Surrogate-model predictions

formula; theory; work of separation [J/m²]
As2Te3 (100) covered by Zr3GeO8 (101); surrogate r²SCAN+rVV10; 0.32